Estimated by a model fitted to DFT

Task: estimate the surrogate HSE06 result for Vac_{O}-mediated Cl_{O} diffusion in bixbyite Sc₂O₃ (q = +3).
Answer: migration barrier 1.77 eV

Q: What does ML-r2SCAN give for interstitial arsenic (Asᵢ) diffusion in monoclinic ZrO₂ (q = +3)?
A: The migration barrier is 3.07 eV.

Q: What does estimated r2SCAN give for I migration by the interstitial mechanism in ZnSe (F-43m) (zinc-blende, charge +1)?
A: The migration barrier is 0.7 eV.

Task: estimate the surrogate r2SCAN result for interstitial copper (Cuᵢ) diffusion in zinc-blende ZnS (q = +2).
Answer: migration barrier 0.58 eV

Q: What does surrogate r2SCAN give for Vac_{Zn}-mediated Cu_{Zn} diffusion in ZnTe (q = -3)?
A: The migration barrier is 1.39 eV.

Q: What does ML-estimated r2SCAN give for interstitial beryllium (Beᵢ) diffusion in zinc-blende BN (q = +2)?
A: The migration barrier is 1.81 eV.

Q: What does estimated r2SCAN give for Vac_{B}-mediated La_{B} diffusion in zinc-blende BAs (q = +3)?
A: The migration barrier is 4.02 eV.

Task: estimate the ML-r2SCAN result for Mn migration by the interstitial mechanism in YOF (R-3m) (rhombohedral, charge +2).
Answer: migration barrier 2.06 eV

Task: estimate the ML-r2SCAN result for Vac_{As}-mediated N_{As} diffusion in AlAs (q = +1).
Answer: migration barrier 3.02 eV

Q: What does ML-estimated HSE06 give for interstitial lutetium (Luᵢ) diffusion in θ-Al₂O₃ (q = +3)?
A: The migration barrier is 1.66 eV.

Q: What does estimated HSE06 give for interstitial cobalt (Coᵢ) diffusion in 4H-SiC (q = +2)?
A: The migration barrier is 2.44 eV.

Q: What does ML-estimated r2SCAN give for Vac_{O}-mediated N_{O} diffusion in polar orthorhombic HfO₂ (q = -1)?
A: The migration barrier is 2.74 eV.